A fitted model's guesses for materials that may not exist (not first-principles results).

Within ML-DFT-r2SCAN, AsC2Nb4Sn in P-3, trigonal is found to have an estimated band gap of 0.00 eV.
Ti in dilute solid solution in In in I4/mmm, tetragonal was studied in ML-DFT-r2SCAN, where its solution energy relative to the elemental solute equals 0.28 eV.
Within ML-DD-RSH-CAM, Li vacancy in Li2In2Se3S in C2 (remark: further charges may be stable) is found to have a trap level Et − Ev (0/-) of 0.86 eV.
La in dilute solid solution in Hf in P63/mmc, hexagonal was studied in ML-DFT-r2SCAN, where its solution energy relative to the elemental solute equals 1.15 eV.
amorphous Lu2Zn2O5 on 4H-SiC was studied in ML-r2SCAN with hybrid band edges (remark: a learned potential made the glass; this method failed a lab check), where its electron barrier height equals -0.90 eV.
Within an ML model of a dielectric-dependent hybrid+SOC, the β-(AlxGa1−x)2O3 (x = 0.625)/β-(AlxGa1−x)2O3 (x = 0.375) heterojunction, strained to β-Al0.5Ga1.5O3 (001) (remark: this method failed a lab check) is found to have a valence band discontinuity ΔEv (positive if higher in β-Al1.25Ga0.75O3) of -0.13 eV.
Within ML-DFT-r2SCAN, V2Mo2C3 in Pmma is found to have a bulk modulus K of 302 GPa.
Co2Ge(001) [Pnma]/BiVO4(010) [Pbcn] was studied in ML-r2SCAN+rVV10 with HSE06 band edges (remark: this method failed a lab check), where its electron Schottky barrier equals 0.53 eV.